ML-DFT (r2SCAN) gives Co10BS4 in R-3m a minimum plasma frequency of 1.1 eV.
ML-DFT (r2SCAN) gives V5NiPt4 in P4/mmm a minimum plasma frequency of 3.3 eV.